# Values estimated by a neural network for real and hypothetical materials (not calculations)

formula & theory & remark & result \\
\hline
melt-quenched amorphous Al-Si-Y-O (cation ratio Al:Si:Y = 56:37:7) & ML-r2SCAN & a learned potential made the glass & estimated E$_{g}$ including tail states 4.47 eV \\
amorphous Ge18As9Ga9Te64 & ML-HSE06 & a learned potential made the glass & estimated electronic gap not counting tail states 1.32 eV \\
amorphous Si54.5Al40.5Y5 oxynitride with 29% N & ML-r2SCAN & a learned potential made the glass & estimated E$_{g}$ including tail states 3.57 eV \\
melt-quenched amorphous Si-La-Ti-O (cation ratio Si:La:Ti = 84:13:3) & ML-HSE06 & a learned potential made the glass & estimated E$_{g}$ including tail states 5.47 eV \\
melt-quenched amorphous Si$_{25.3}$Sc$_{10.4}$La$_{2.7}$O$_{44.4}$N$_{17.3}$ & ML-r2SCAN & a learned potential made the glass & estimated E$_{g}$ including tail states 3.26 eV \\
melt-quenched amorphous Si$_{30.5}$Sc$_{6.2}$O$_{49.4}$N$_{13.9}$ & ML-HSE06 & a learned potential made the glass & estimated E$_{g}$ including tail states 4.52 eV \\
melt-quenched amorphous Se-Si-S-Ge (18 at.% Si, 17 at.% S and 8 at.% Ge, balance Se) & ML-r2SCAN+D3 & a learned potential made the glass & estimated electronic gap not counting tail states 2.08 eV \\
melt-quenched amorphous Se-As-Sb (27 at.% As and 10 at.% Sb, balance Se) & ML-r2SCAN+D3 & a learned potential made the glass & estimated electronic gap not counting tail states 1.58 eV \\
melt-quenched amorphous Si-Y-Ta-O (cation ratio Si:Y:Ta = 86:8:6) & ML-HSE06 & a learned potential made the glass & estimated E$_{g}$ including tail states 5.77 eV \\
melt-quenched amorphous Y$_{26.6}$Sc$_{17.7}$O$_{34}$N$_{21.7}$ & ML-HSE06 & a learned potential made the glass & estimated E$_{g}$ including tail states 3.31 eV \\
amorphous As28Se72 & ML-r2SCAN+D3 & a learned potential made the glass & estimated electronic gap not counting tail states 1.62 eV \\
melt-quenched amorphous Ge-Mg-O (cation ratio Ge:Mg = 74:26) & ML-HSE06 & a learned potential made the glass & estimated E$_{g}$ including tail states 4.50 eV \\
amorphous Si92Sc8 oxynitride with 30% N & ML-HSE06 & a learned potential made the glass & estimated E$_{g}$ including tail states 4.39 eV \\
amorphous Si67Al22Sc11 oxynitride with 20% N & ML-HSE06 & a learned potential made the glass & estimated E$_{g}$ including tail states 4.55 eV \\
melt-quenched amorphous Ta-Al-La-O (cation ratio Ta:Al:La = 45:28:27) & ML-r2SCAN & a learned potential made the glass & estimated E$_{g}$ including tail states 4.01 eV \\
melt-quenched amorphous Ge-As-Ga-S (32 at.% As, 15 at.% Ga and 9 at.% S, balance Ge) & ML-r2SCAN+D3 & a learned potential made the glass & estimated electronic gap not counting tail states 1.41 eV \\
amorphous Y50Si50 oxide & ML-r2SCAN & a learned potential made the glass & estimated E$_{g}$ including tail states 4.63 eV \\
amorphous Al74As26 oxynitride with 15% N & ML-r2SCAN & a learned potential made the glass & estimated E$_{g}$ including tail states 3.13 eV \\
amorphous Ti58Sb42 oxide & ML-r2SCAN & a learned potential made the glass & estimated E$_{g}$ including tail states 2.73 eV \\
melt-quenched amorphous Ga-Ge-Si-Se (30 at.% Ge, 15 at.% Si and 6 at.% Se, balance Ga) & ML-HSE06 & a learned potential made the glass & estimated electronic gap not counting tail states 1.82 eV \\
melt-quenched amorphous Si-Y-Al-O (cation ratio Si:Y:Al = 54:29:17) & ML-r2SCAN & a learned potential made the glass & estimated E$_{g}$ including tail states 4.67 eV \\
melt-quenched amorphous Te-Ge-Se-As (23 at.% Ge, 20 at.% Se and 11 at.% As, balance Te) & ML-HSE06 & a learned potential made the glass & estimated electronic gap not counting tail states 1.50 eV \\
amorphous Ge22S58Se20 & ML-r2SCAN+D3 & a learned potential made the glass & estimated electronic gap not counting tail states 2.23 eV \\
amorphous Si46Ta44La10 oxide & ML-r2SCAN & a learned potential made the glass & estimated E$_{g}$ including tail states 3.93 eV \\